Machine-learning estimates for known or invented materials (not first-principles results):

crystal; space group; system; functional; remark; result
Zn₇CdTe₈; F4̄3m; Zn vacancy (Vac_Zn) diffusion, ion charge: 2, path: the easiest; ML-r²SCAN on a learned potential's paths; -; diffusion barrier 1.29 eV
NbPt₂; Fddd; -; ML-r2SCAN; -; G 93 GPa
a-Ti₀.₈Ta₀.₂O₂.₁/GaSb gate stack; -; -; ML-r²SCAN with hybrid band edges; "a learned potential made the glass; this method failed a lab check"; conduction band offset (Ti₀.₈Ta₀.₂O₂.₁ relative to GaSb) 0.87 eV
stannite-type SnMgCu₂S₄; -; vanadium-on-Sn substitution; ML-r²SCAN with HSE06 band edges; further charges may be stable; E(0/+) - E_VBM 0.36 eV
AlMgAgTe₃; R3; -; ML-G0W0 with spin-orbit coupling; -; predicted band-gap energy 2.40 eV
non-crystalline Si₀.₅₅Zr₀.₃₃Ba₀.₁₂O₁.₂₇₆N₀.₄₀₃; -; -; ML-r²SCAN+rVV10; a learned potential made the glass; mass per unit volume 3.98 g/cm^3
Fe2MoTeO8; P2; -; ML-r2SCAN; -; r2SCAN-calculated ε_inf 6.24
LiZrBi2; P4/nmm; (103) surface; ML-r2SCAN; -; WF 3.97 eV
amorphous La44Ti37Ni19 oxide; -; -; ML-r2SCAN; a learned potential made the glass; static relative permittivity ε_r 22.8
Rh(100) [Fm3̄m] on top of ZnS(110) [F4̄3m]; -; -; ML-r²SCAN+rVV10; this method failed a lab check; ideal work of separation 2.25 J m-2
non-crystalline Mg₀.₆₁Te₀.₃₉O₁.₂₈₈N₀.₀₆₈; -; -; ML-r2SCAN; a learned potential made the glass; ΔE_f -2.14 eV/atom
largely disordered Ag₃Ca/a-Al₂O₃, with 2 interfacial O atoms per nm²; -; -; ML-r2SCAN; "a learned potential made the glass; this method failed a lab check"; effective gate work function φ_m,eff 3.89 eV